These calculated values have been blurred a little, so none is exact

theta-Al2O3 [C2/m], extra, interstitial hydrogen atom by approximate HSE06 => +1/-1 level relative to the VBM 4.51 eV